Estimated by a model fitted to DFT

1. Pm-3n Mo3Ge(100) on Im-3m Ta(100): ML-estimated r2SCAN+rVV10 work of separation 4.8 J m-2